All values below are estimates from a machine-learned model of what the named method would give, not calculations or measurements. Some random noise has been added.

For the pair binding strength (energy by which the neutral pair lies below its separate neutral constituents) of Sc substituting for Si next to a single F atom replacing Ge in SiGe, ordered as zinc blende (the real alloy is random), ML-HSE06 yields 3.6 eV.
In the ML-HSE06 description of one Y atom in place of a host Si atom directly beside an extra Zr atom between lattice sites in silicon, the binding energy (energy released when two neutral defects form a neutral pair) is 2.7 eV.
Turning to a pair of adjacent defects in 4H-SiC comprising Ge at a site normally held by Si and Zr at an interstitial site, the ML-HSE06 neutral-pair binding energy (positive when the pair is more stable than its separate neutral parts) amounts to 1.3 eV.
Q: What is the ML-r2SCAN+rVV10 interfacial work of separation for the RuAl(110)-on-NbB(111) (CrB structure) interface carrying 11.3 atoms of S per square nanometre (remark: this method has passed no lab check, and failed one on pairs that react)? A: about 1.5 J/m².
Our ML-HSE06 estimate of the binding energy (drop in energy from two distant neutral defects to one neutral pair) for one H atom in place of a host S atom as a nearest neighbour of an extra N atom between lattice sites in WS2 (P63/mmc) is about 3.7 eV.
As for a pair of adjacent defects in monolayer MoTe2 comprising an adsorbed S atom and an adsorbed Cr atom, the neutral binding energy (referenced to the two isolated neutral defects, positive if pairing is favoured) with ML-HSE06 comes out at 0.63 eV.
With ML-HSE06, the pairwise binding energy for interstitial W as a nearest neighbour of one Co atom in an interstitial position in germanium (remark: all defects neutral) is 1.28 eV.
We consider one B atom in an interstitial position immediately neighbouring an interstitial Ru atom in Si, for which the ML-HSE06 pair binding strength (energy by which the neutral pair lies below its separate neutral constituents) is 1.6 eV.
With exchange and correlation described by ML-HSE06, the neutral-pair binding energy for a single Ru interstitial and Zn at an interstitial site in adjacent positions in the germanium lattice is about 1.29 eV.
For a system consisting of one Fe atom in an interstitial position paired with an extra B atom between lattice sites at nearest-neighbour distance in ZnTe, the ML-HSE06 pair dissociation energy (energy needed to split the neutral pair into isolated neutral defects) is 3.1 eV.
